{"formula": "Ga2OF3", "sg": "Imma", "xc": "ML-r2SCAN+U and HSE06", "birefringence": 0.080}
{"formula": "SnRb2Li2Te4", "sg": "Fmm2", "xc": "ML-r2SCAN, of the electrons alone, at long wavelengths", "birefringence": 0.116}
{"formula": "WSeO", "sg": "C2", "xc": "ML-r2SCAN and r2SCAN+rVV10", "birefringence": 1.112}
{"formula": "Sr2InGaO5", "sg": "Imma", "xc": "ML-DFT (r2SCAN)", "birefringence": 0.035}
{"formula": "Sr4P2Se", "sg": "I4/mmm", "xc": "ML-DFT (r2SCAN)", "birefringence": 0.087}
{"formula": "ordered Ga0.25Al0.75N", "sg": "Cm", "xc": "ML-hybrid DFT (HSE06)", "birefringence": 0.034}
{"formula": "V2NaO3", "sg": "R-3m", "xc": "ML-DFT (r2SCAN)", "birefringence": 1.122}
{"formula": "AcYBrO2F", "sg": "P21", "xc": "ML-hybrid DFT (HSE06)", "birefringence": 0.058}
{"formula": "AuGd3O6", "sg": "P-1", "xc": "ML-hybrid DFT (HSE06)", "birefringence": 0.271}
{"formula": "LaSbS3", "sg": "P21/c", "xc": "ML-r2SCAN, of the electrons alone, at long wavelengths", "birefringence": 0.183}
{"formula": "NbCu3O2Se2", "sg": "Cmm2", "xc": "ML-hybrid DFT (HSE06)", "birefringence": 0.105}
{"formula": "Ni2CuO3", "sg": "C2/m", "xc": "ML-hybrid DFT (HSE06)", "birefringence": 0.153}
{"formula": "Ac2NiPtO6", "sg": "P1", "xc": "ML-hybrid DFT (HSE06)", "birefringence": 0.040}
{"formula": "Mn13Ge2TeI26", "sg": "P2", "xc": "ML-hybrid DFT (HSE06)", "birefringence": 0.106}
{"formula": "Li2S2TeSe2", "sg": "R-3m", "xc": "ML-r2SCAN, of the electrons alone, at long wavelengths", "birefringence": 1.081}
{"formula": "Na13P4N10Br3", "sg": "Fm-3m", "xc": "ML-hybrid DFT (HSE06)", "birefringence": 0.000}